crystal	symmetry	case	functional	result
Zn2SiS4	I-42m, No. 121	at T = 300 K	ML-DFT (r2SCAN)	isotopically pure lattice thermal conductivity 13.1 W/(m K)
Ca3CdTe4	Pmn2_1, No. 31	at T = 300 K	ML-r2SCAN+rVV10	isotopically pure lattice thermal conductivity 1.32 W/(m K)
alpha-zirconium nitride bromide	-	at T = 300 K	ML-r2SCAN+rVV10	isotopically pure lattice thermal conductivity 8.5 W/(m K)
ordered MgTe0.5S0.5	R3m, No. 160	-	ML-r2SCAN+rVV10	mean lattice thermal conductivity with one isotope of each element at 300 K by the Boltzmann equation in r2SCAN 11.7 W/(m K)
GdMnO4	P21/c	at 300 K	ML-r2SCAN+U	isotopically pure lattice thermal conductivity 2.38 W/(m K)
Mg26Bi18AsP3Pb5	P-1	temperature: 300	ML-r2SCAN+rVV10	mean lattice thermal conductivity with one isotope of each element at 300 K by the Boltzmann equation in r2SCAN 0.61 W/(m K)
Tm4SnPb2Se8S2	C2, No. 5	-	ML-DFT (r2SCAN)	mean lattice thermal conductivity with one isotope of each element at 300 K by the Boltzmann equation in r2SCAN 0.70 W/(m K)
ilmenite-type ZnMnO3	-	-	ML-r2SCAN+rVV10	mean lattice thermal conductivity with one isotope of each element at 300 K by the Boltzmann equation in r2SCAN 11.1 W/(m K)
Ca2Mg2ThGe3O12	Cm, No. 8	at T = 300 K	ML-DFT (r2SCAN)	isotopically pure lattice thermal conductivity 3.13 W/(m K)
NaLiTiSnO5	C2/m, No. 12	-	ML-DFT (r2SCAN)	mean lattice thermal conductivity with one isotope of each element at 300 K by the Boltzmann equation in r2SCAN 3.3 W/(m K)
Al12Cu4P8Se7S	P-3	at 300 K	ML-DFT (r2SCAN)	isotopically pure lattice thermal conductivity 4.2 W/(m K)
spinel AgIn5S8	-	at T = 300 K	ML-DFT (r2SCAN)	isotopically pure lattice thermal conductivity 2.28 W/(m K)
Sr2Hf7Sc14Bi2O40	Imma, No. 74	at T = 300 K	ML-DFT (r2SCAN)	isotopically pure lattice thermal conductivity 2.20 W/(m K)
YAgMo2O8	I-4	at 300 K	ML-DFT (r2SCAN)	isotopically pure lattice thermal conductivity 2.04 W/(m K)
SiSn4GeAs8	P1	at 300 K	ML-r2SCAN+rVV10	isotopically pure lattice thermal conductivity 6.9 W/(m K)
Cu4AsP3Se8	Pca21	at 300 K	ML-r2SCAN+rVV10	isotopically pure lattice thermal conductivity 1.43 W/(m K)
Sr6Li5Sc6BO19	Pmmn	at 300 K	ML-DFT (r2SCAN)	isotopically pure lattice thermal conductivity 3.06 W/(m K)
Ag2HgGeSe4	I-4, No. 82	-	ML-r2SCAN+rVV10	mean lattice thermal conductivity with one isotope of each element at 300 K by the Boltzmann equation in r2SCAN 0.264 W/(m K)
Ba8Zr3Sb4O24	Cmmm, No. 65	at T = 300 K	ML-DFT (r2SCAN)	isotopically pure lattice thermal conductivity 3.5 W/(m K)
BaB5O7F3	Cmc21	at 300 K	ML-DFT (r2SCAN)	isotopically pure lattice thermal conductivity 1.69 W/(m K)
Tb4N2S3	C2/m, No. 12	at T = 300 K	ML-DFT (r2SCAN)	isotopically pure lattice thermal conductivity 8.3 W/(m K)
SrCa2Se3	P-3m1, No. 164	-	ML-r2SCAN+rVV10	mean lattice thermal conductivity with one isotope of each element at 300 K by the Boltzmann equation in r2SCAN 9.6 W/(m K)
Ba4Al6O12Te	I-43m, No. 217	at T = 300 K	ML-DFT (r2SCAN)	isotopically pure lattice thermal conductivity 1.90 W/(m K)
CaCu2S2	Pnma, No. 62	-	ML-DFT (r2SCAN)	mean lattice thermal conductivity with one isotope of each element at 300 K by the Boltzmann equation in r2SCAN 1.10 W/(m K)
sodium bismuthate	R-3, No. 148	at T = 300 K	ML-DFT (r2SCAN)	isotopically pure lattice thermal conductivity 5.1 W/(m K)
Rb2Mg3SnP4	Cm, No. 8	-	ML-DFT (r2SCAN)	mean lattice thermal conductivity with one isotope of each element at 300 K by the Boltzmann equation in r2SCAN 2.35 W/(m K)
Fe7Ge5O18	P1, No. 1	at T = 300 K	ML-r2SCAN+U	isotopically pure lattice thermal conductivity 5.1 W/(m K)
Ba8Te4Se3S	R-3m, No. 166	at T = 300 K	ML-r2SCAN+rVV10	isotopically pure lattice thermal conductivity 3.8 W/(m K)
LaCo2AlO5	Cmcm, No. 63	at T = 300 K	ML-r2SCAN+U	isotopically pure lattice thermal conductivity 3.3 W/(m K)
Sr2GaAg2B3O9	C2/c, No. 15	at T = 300 K	ML-DFT (r2SCAN)	isotopically pure lattice thermal conductivity 1.40 W/(m K)
K3TiTeN3O10	Fm-3m, No. 225	at T = 300 K	ML-DFT (r2SCAN)	isotopically pure lattice thermal conductivity 1.25 W/(m K)
Sr2CoRuO6	P21/c	at 300 K	ML-DFT (r2SCAN)	isotopically pure lattice thermal conductivity 3.4 W/(m K)